Rough figures, taken from calculations and perturbed at random

With approximate r2SCAN, we obtain for interstitial He atoms [0] in WSe2 (bulk 2H) a migration energy (within the (0 0 1) plane) of 0.64 eV.